However they are worded, all statements below give machine-learned estimates of the named method's results, not calculations or measurements. Some random noise has been added.

The relaxed work of separation (impurity left on the energetically preferred surface) obtained with ML-r²SCAN+rVV10 for the CuZn (110)/MgO (110) (rock salt type) junction incorporating F at 8.0 atoms per nm² (remark: this method failed a lab check: a work of adhesion's change between two substrates) is about 2.9 J/m2.
The Eb (neutral defects, > 0 is attractive) for Cr on Ge's site next to interstitial C in zinc-blende SiGe (F-43m, an ordered alloy), according to ML-DFT-HSE06, is 2.6 eV.
Here the interfacial segregation energy (energy at the preferred interface site, taking the semiconductor interior as zero) for one Pd atom in an interstitial position at an interface site in the Yb/Si (111) stack (remark: an idealized interface) is given by ML-DFT-r2SCAN as about -2.6 eV.
What does ML-DFT-HSE06 give for the pairing energy (neutral pair from neutral constituents, positive = bound) of the tungsten-titanium pair (W<sub>Si</sub>–Ti<sub>i</sub>) in elemental silicon-I? about 2.10 eV.
For the Mo (110)/ScB2 (10-11) (aluminium diboride type) interface after the addition of 9.6 atoms of B per square nanometre (remark: not checked against measurements), the ML-DFT-r2SCAN work of separation (relaxed, with the impurity staying on whichever surface gives the lower energy) is about 4.21 J/m2.
In the case of a defect pair of Ba replacing Zr and Fe replacing Zr (BaZr–FeZr) in monoclinic zirconium oxide, the binding energy (positive if they attract) (between neutral defects) from ML-DFT-HSE06 is 0.4 eV.
Applied to a single O adatom immediately neighbouring a single Sc atom replacing W in ML WSe2, ML-DFT-HSE06 gives the pair binding energy (energy of the isolated neutral defects minus that of the neutral pair) as about 1.3 eV.
ML-DFT-r2SCAN puts the interface segregation energy (referenced to the dopant inside the semiconductor, negative if the best interface site attracts it) for an interface between Al and Si (111) containing the Sn_Si substitutional defect (remark: an idealized interface) at -0.6 eV.
ML-DFT-r2SCAN | Ga (010) on W2C (111) (ζ-Fe2N type) with 8.2 atoms/nm² of C between them (remark: not checked against measurements) | interfacial work of separation (both surfaces relaxed, impurity retained by the one that binds it more strongly) | about 1.59 J/m2
Within ML-DFT-r2SCAN, the best-site segregation energy for substitutional Sb at the junction of Sc5Si3 and SiGe (001) (remark: an idealized interface) comes to -1.0 eV.
The predicted segregation energy (negative when the best interface site is more stable than a site inside the semiconductor) for an interface between ErSb (rock salt) and Si (110) containing Bi on a host lattice site (remark: an idealized interface), using ML-DFT-r2SCAN, is about -2.15 eV.
